Output of a DFT surrogate (not simulated directly).

With ML-r2SCAN, we obtain for Nb5C6 (P63/mcm) (remark: without LO-TO splitting) a maximum zone-center phonon frequency (no LO-TO splitting) of 789 cm⁻¹.
With ML-r2SCAN, we obtain for Bi5LaO9 (Cm) (remark: without LO-TO splitting) a maximum zone-center phonon frequency (no LO-TO splitting) of 593 cm⁻¹.
Calculations on YRhBN (R-3) with ML-r2SCAN (remark: without LO-TO splitting) yield a maximum zone-center phonon frequency (no LO-TO splitting) of 1155 cm⁻¹.
Calculations on Cd2SiO4 (P2_1/c) with ML-r2SCAN (remark: without LO-TO splitting) yield a maximum zone-center phonon frequency (no LO-TO splitting) of 967 cm⁻¹.
Calculations on Ti4AgLaRa2O12 (I4/mmm) with ML-HSE06 (remark: without LO-TO splitting) yield a maximum zone-center phonon frequency (no LO-TO splitting) of 833 cm⁻¹.
Calculations on AuV6Ca9BaO26 (Cm) with ML-r2SCAN (remark: without LO-TO splitting) yield a maximum zone-center phonon frequency (no LO-TO splitting) of 921 cm⁻¹.
Calculations on CrMgLuS4 (Imma) with ML-r²SCAN+rVV10 (remark: without LO-TO splitting) yield a maximum zone-center phonon frequency (no LO-TO splitting) of 373 cm⁻¹.
Calculations on Rh6Ta7Si8 (P6/m) with ML-r2SCAN (remark: without LO-TO splitting) yield a maximum zone-center phonon frequency (no LO-TO splitting) of 443 cm⁻¹.